ZnPtGaO4 (C2/m, #12) (at T = 300 K) was studied in ML-r²SCAN, where its isotopically pure lattice thermal conductivity equals 11 W/mK.
Within ML-r2SCAN+rVV10, the Td-WTe2/ML PtTe2 contact is found to have an unrelaxed interfacial cleavage energy of 0.3 J m⁻².
Within an ML model of an optimally tuned hybrid with spin-orbit coupling, Li3NbO4 (C2/c, #15) is found to have an estimated E_gap of 6.6 eV.
Within ML-r²SCAN, the GaSb(110)–TiRe interface is found to have an interface energy per unit area of 0.5 J m⁻².
Within ML-r2SCAN+rVV10, monolayer HfS2 on Au(111) is found to have an unrelaxed interfacial cleavage energy of 0.5 J m⁻².
The (10-17) surface of Gd2Br2S (R-3m) was studied in ML-r²SCAN, where its surface energy γ equals 0.3 J m⁻².
Within ML-r²SCAN, V5Si3Ni(11-22) (P63/mcm, #193) is found to have a surface energy γ of 2.4 J m⁻².
A neutral vacancy on the Ni sublattice in GdHo3Si8NiIr3 (Cmcm, #63) (Ni-rich conditions) was studied in ML-r²SCAN, where its E_form equals 2.3 eV.
Within ML-r²SCAN, Cu2MgSiSe2S2 (C2, #5) (remark: without LO-TO splitting) is found to have a highest-frequency Γ mode without LO–TO splitting of 476 cm-1.
KLiHfO3 (Cmcm) was studied in ML-r²SCAN, where its εs equals 13.
Within ML-r2SCAN with HSE06 band edges, a substitutional Ni impurity at the Zn site in Ca5ZnO6 (C2/m, #12) (remark: further charges may be stable) is found to have a (+1/0) donor level above the valence band of 1.1 eV.
Co2ZrCa (P4/mmm, #123) was studied in ML-r²SCAN, where its estimated E_gap equals 0.0 eV.
Within ML-r²SCAN, the (012) surface of KTeO3Cl (P21/m) (from the bulk band edges) is found to have an IP of 7.4 eV.
amorphous As47Se38Ge15 was studied in ML-r2SCAN+D3 (remark: a learned potential made the glass), where its estimated Eg (without band tails) equals 1.5 eV.
Ca7Mn2FeAs5N2 (C2/m, #12) was studied in ML-r²SCAN, where its average electron effective mass equals 2.6 m_0.
Within ML-HSE06, a vacancy on the Te sublattice in Sr3ZnTe4 (P-43m, #215) (remark: further charges may be stable) is found to have a (0/−1) acceptor level above the valence band of 2.4 eV.